Surrogate-model predictions for possibly hypothetical materials:

Calculations on NiCd2TeO6 [P21/c] with ML-DFT (r2SCAN) yield an estimated band gap E_g of 1.34 eV. With ML-DFT (r2SCAN), we obtain for Co3Si2 [P-6m2, #187] an estimated band gap E_g of 0.00 eV.